Crystal & Symmetry & System & Theory & Remark & Result \\
\hline
Be$_{4}$B$_{6}$O$_{12}$Te & P6$_{3}$mc, #186 & - & ML-DFT (r2SCAN) & - & bulk modulus B$_{0}$ 194 GPa \\
Tl3AsTe3 & P21/m & (101) surface & ML-r²SCAN+rVV10 & - & IP 4.43 eV \\
Cs$_{4}$TlVMo$_{2}$O$_{12}$ & P$\bar{1}$, #2 & - & ML-hybrid DFT (HSE06) & - & estimated band-gap energy 4.23 eV \\
junction between SrHfO$_{3}$ and AgNbO$_{3}$ grown on KTa$_{0.25}$Nb$_{0.75}$O$_{3}$(001) & - & - & an ML model of a dielectric-dependent hybrid + SOC & this method failed a lab check & conduction band offset E$_{c}$(AgNbO$_{3}$) − E$_{c}$(SrHfO$_{3}$) -2.90 eV \\
Sr2B2O5 & Immm & - & ML-DFT (r2SCAN) & - & bulk modulus B$_{0}$ 87 GPa \\
junction between Sr$_{0.5}$Ba$_{0.5}$ZrO$_{3}$ and BiInO$_{3}$ grown on KNbO$_{3}$(001) & - & - & an ML model of a dielectric-dependent hybrid + SOC & this method failed a lab check & valence band offset E$_{v}$(Ba$_{0.5}$Sr$_{0.5}$ZrO$_{3}$) − E$_{v}$(BiInO$_{3}$) -1.25 eV \\
AgMgInTe$_{3}$ & Cm, #8 & - & ML-DFT (r2SCAN) & - & average electron effective mass 0.127 m_0 \\
trigonal BaZnO$_{2}$(01$\bar{1}$2)/monoclinic Ga$_{2}$O$_{3}$(100) interface & - & - & ML-r²SCAN+rVV10 with HSE06 band edges & - & valence band offset E$_{v}$(BaZnO$_{2}$) − E$_{v}$(Ga$_{2}$O$_{3}$) 1.25 eV \\